The following values are all machine-learning estimates of the named functional's results, rather than calculations or measurements. Some random noise has been added.

We report the ML-estimated r²SCAN relaxed separation energy per unit area for LaB$_{6}$(111) covered first with C at 12.3 atoms per nm² and then with Al(111) (remark: not checked against measurements) as 1.0 J/m2.
For an interstitial B atom at the Si(001) face beneath a layer of Rh$_{2}$Ge (Co2Si type) (remark: an idealized interface), ML-estimated r²SCAN gives the segregation energy (best interface site versus semiconductor bulk, negative values favour pile-up) as -4.2 eV.
The dopant segregation energy (positive if the dopant prefers the semiconductor interior to every interface site) that ML-estimated r²SCAN assigns to Bi substituting for Si sitting between the Er$_{5}$Si$_{3}$ (Mn5Si3 type) film and the Si(111) surface (remark: an idealized interface) is -2.5 eV.
With the ML-estimated HSE06 functional, the binding energy of the complex for neutral defects (> 0 is attractive) for a defect pair of vanadium incorporated on the Si sublattice and As incorporated on the O sublattice in zircon-type ZrSiO4 works out to 3.7 eV.
Within ML-estimated r²SCAN, the interface segregation energy (lowest-energy interface site minus semiconductor bulk site) for an extra Cl atom between lattice sites at the Si(001) face beneath a layer of Ga (remark: an idealized interface) comes to -4.1 eV.
In the ML-estimated HSE06 description of aluminum substituting for germanium neighboring scandium substituting for silicon (AlGe–ScSi) in zinc-blende SiGe (ordered alloy structure), the binding energy for neutral defects (isolated defects minus complex) is 0.7 eV.
[ML-estimated r²SCAN] The interface segregation energy for interstitial Na at an interface site in the La$_{5}$Si$_{3}$ (relaxed from COD 1531377)/Ge(111) stack (remark: an idealized interface) is -0.6 eV.
The entry for the magnesium-palladium pair (Mg_Zr–Pd_i) in baddeleyite (ZrO2) records the ML-estimated HSE06 binding energy Eb (neutral defects, positive means attraction) as about 5.0 eV.
When F on Ge's site next to O on Si's site in zinc-blende SiGe (F-43m, an ordered alloy) is treated with ML-estimated HSE06, the binding energy (neutral defects, positive if bound) is 2.0 eV.
The relaxed work of separation (cost per unit area of detaching the film, with the impurity on the more favourable face) obtained with ML-estimated r²SCAN for Sn(100) bonded to C-terminated WC(0001) with 1/3 ML of S in between (remark: not checked against measurements) is 1.17 J/m2.
With ML-estimated HSE06, the binding energy Eb for neutral defects (positive if bound) for a vacancy of Ti next to interstitial Zr in rutile TiO2 (P42/mnm) is 9.3 eV.
In the case of interstitial B next to interstitial Nb in zinc-blende SiGe (F-43m, an ordered alloy), the association energy (neutral pair from neutral constituents, energy cost of separating the pair) from ML-estimated HSE06 is 1.6 eV.
For a system consisting of the NiAl(110)-on-WSi-terminated W$_{5}$Si$_{3}$(110) interface carrying a sheet density of 1.3e15 N atoms per cm² (remark: this method has passed no lab check, and failed one on pairs that react), the ML-estimated r2SCAN+rVV10 work of separation (relaxed, with the impurity staying on whichever surface gives the lower energy) is 1.89 J/m2.
Question: For the Cr(110)-on-VSi-terminated V$_{3}$Si(001) interface carrying 1.2e15 Si atoms per square centimetre (remark: this method has passed no lab check, and failed one on pairs that react), what is the relaxed work of separation (cost per unit area of detaching the film, with the impurity on the more favourable face) in ML-estimated r2SCAN+rVV10? Answer: about 2.9 J/m2.
In ML-estimated HSE06, the incremental interstitial binding energy associated with a single Cu interstitial held at a complex of one vacancy and two Se on adjoining lattice sites in diamond-cubic germanium (#227) (remark: all defects neutral) is 2.75 eV.
For a system consisting of the Ga(010)/VN(110) boundary decorated with 1.50 ML of Ti (remark: not checked against measurements), the ML-estimated r²SCAN separation energy per unit area (after relaxation, impurity kept on the side that minimizes the energy) is about 3.8 J/m2.
We report the ML-estimated HSE06 association energy (positive if bound) for neutral pair from neutral constituents for the hafnium–niobium complex (Hfᵢ–Nbᵢ) in InGaZnO₄ (#10, an ordered alloy) as about -0.34 eV.
If ML-estimated r²SCAN is used for C on a host lattice site at the Si(001) face beneath a layer of YGa$_{6}$ (remark: an idealized interface), the resulting segregation energy is -0.6 eV.
